Values estimated by a neural network for real and hypothetical materials (not calculations)

When the tetragonal RbTm4Mn2Ge2(111) surface [No. 123] is calculated with ML-DFT-PBEsol, the specific surface energy is 0.90 J m⁻².
When the Ru3Mg–amorphous hafnium silicate interface is calculated with ML-DFT-r2SCAN (remark: a learned potential made the glass; this method failed a lab check), the effective workfunction Φ_eff is 3.88 eV.
We ran ML-DFT-r2SCAN on Ba and Sr on each other's sites in hexagonal Ba3SrRu2O9 [No. 194] (charge: 0) and found that its antisite pair formation energy (nearby sites) is 1.95 eV.
We ran ML-r²SCAN with HSE06's shift on amorphous La46Hf35Bi19 oxide (remark: a learned potential made the glass; this method failed a lab check) and found that its predicted Tauc gap is 3.90 eV.
When tetragonal TaAuBi [No. 87] is calculated with ML-DFT-r2SCAN, the ωp is 3.46 eV.
We ran an ML model of the study of adsorption in HSE06+D4 (starting from r²SCAN's structures) on the tetragonal LiSrB2(101) surface [No. 139] and found that its HSE06-D4 Ead of H is -0.95 eV.
When the (10-110) surface of LiSmTe2 [R-3m] (from the bulk band edges) is calculated with ML-r²SCAN+rVV10 (remark: 4f levels left out), the VBM depth below vacuum is 5.00 eV.
We ran ML-DFT-r2SCAN on tetragonal Cr2VRu5 [No. 139] and found that its compression modulus is 242 GPa.
When Nb3In on CdZnTe2(001) is calculated with ML-r²SCAN with HSE06 band edges (remark: this method failed a lab check), the Schottky barrier height for electrons is 0.79 eV.
When Na(i) in monoclinic KNaGdScS4 [No. 4] (under the most favorable growth conditions for the defect) is calculated with ML-r²SCAN with HSE06 band edges (remark: further charges may be stable), the defect formation enthalpy with the Fermi energy at midgap is 0.23 eV.
When NiBi2 on In2AsP(001) is calculated with ML-DFT-r2SCAN, the interface energy per unit area is 0.49 J m⁻².
When triclinic Fr2KLuCl6 [No. 2] is calculated with ML-r²SCAN+rVV10, the electron effective mass m* is 0.44 mₑ.
When cubic strontium telluride (100) with a trigonal SrMg2Sb2 (0001) overlayer is calculated with ML-r²SCAN+rVV10 with HSE06 band edges, the valence-band edge of the film above that of the substrate is 1.00 eV.
We ran ML-DFT-r2SCAN on Ca2BiSbO6 [P21] (remark: without LO-TO splitting) and found that its highest Γ-point phonon frequency is 680 cm⁻¹.
We ran ML-DFT-HSE06 on orthorhombic Sm2MgGeO6 [No. 29] and found that its electronic part of the relative permittivity (εel) is 3.68.
We ran ML-DFT-r2SCAN on orthorhombic Ta8Ga21Si2Ge6 [No. 38] and found that its ωp is 2.76 eV.